Task: estimate the ML-r2SCAN and r2SCAN+rVV10 result for La2Cs3Cl9 (space group #167).
Answer: static relative permittivity 7.1

Task: estimate the ML-r2SCAN, with HSE06's ε∞ result for Ga2Tb4O9 (space group #14).
Answer: static relative permittivity 13.9

Q: What does ML-r2SCAN+U and HSE06 give for Sn2NiCr4MgO12 (space group #146)?
A: The static relative permittivity is 10.9.

Task: estimate the ML-DFT (r2SCAN) result for Li4Ag6H5C25O20 (space group Cc).
Answer: static relative permittivity 6.47